Formula	Symmetry	Functional	Hole mass (in the ab plane) [m_e]
Na7VF12	R-3	ML-r2SCAN	24.9
CuRuF6	P-31c	ML-r2SCAN	7.5